Within ML-r2SCAN+rVV10, ruthenium aluminide (110) on top of magnesium titanate (10−14) (remark: this method failed a lab check) is found to have a work of separation of 1.26 J/m2.